Surrogate-model predictions

When the complex formed by chlorine in an interstitial position and iron substituting for gallium in wurtzite GaN is calculated with surrogate hybrid DFT (HSE06) (remark: shallow levels aren't counted), the transition level below conduction band (+1/0) is 1.44 eV.
When Al on Si's site next to As on O's site in alpha-quartz SiO2 [P3221] is calculated with estimated hybrid DFT (HSE06), the binding energy (positive if they attract) (Al_Si(-1) + As_O(-1) → Al_Si–As_O(-2)) is -1.19 eV.
When the complex formed by potassium in an interstitial position and arsenic substituting for oxygen in polar orthorhombic HfO₂ [Pca2₁] is calculated with surrogate hybrid DFT (HSE06), the binding energy (positive if they attract) (As_O(+3) + K_i(+1) → As_O–K_i(+4)) is -0.11 eV.
We ran ML-hybrid DFT (HSE06) on the complex formed by vanadium in an interstitial position and fluorine substituting for oxygen in B4 ZnO (remark: shallow levels aren't counted) and found that its transition level below conduction band (+4/+3) is 1.75 eV.
We ran ML-hybrid DFT (HSE06) on the complex formed by germanium substituting for tin and gallium substituting for oxygen in rutile SnO₂ [P4₂/mnm] and found that its binding energy (positive if they attract) (Fermi level at the conduction band's bottom) is 0.72 eV.
When the complex formed by hafnium substituting for aluminum and arsenic substituting for aluminum in α-Al₂O₃ is calculated with surrogate hybrid DFT (HSE06) (remark: shallow levels aren't counted), the transition level above valence band (-1/-2) is 7.06 eV.
We ran ML-hybrid DFT (HSE06) on the complex formed by fluorine in an interstitial position and magnesium substituting for silicon in 4H-SiC [P6₃mc] and found that its binding energy (positive if they attract) (Mg_Si(0) + F_i(+1) → Mg_Si–F_i(+1)) is 1.86 eV.
When the complex formed by titanium substituting for zirconium and fluorine substituting for oxygen in monoclinic ordered Hf₀.₅Zr₀.₅O₂ [Pc] (alloy with ordered site occupancy) is calculated with surrogate hybrid DFT (HSE06) (remark: shallow levels aren't counted), the transition level above valence band (+1/0) is 3.48 eV.
When the complex formed by lithium in an interstitial position and zinc substituting for boron in h-BN is calculated with ML-estimated hybrid DFT (HSE06), the binding energy (positive if they attract) (Fermi level at mid-gap) is 1.86 eV.
When diffusion of the Be_Si-Vac_Si complex in fluorite-type NiSi₂ is calculated with ML-estimated DFT (r2SCAN), the migration barrier is 1.57 eV.
We ran ML-predicted DFT (r2SCAN) on diffusion of the Li_Ni-Vac_Ni complex in orthorhombic NiSi and found that its migration barrier is 2.35 eV.
We ran estimated DFT (r2SCAN) on Cl migration by the interstitial mechanism in ZrSiO4 [I41/amd] (zircon-type, charge +3) and found that its migration barrier is 1.34 eV.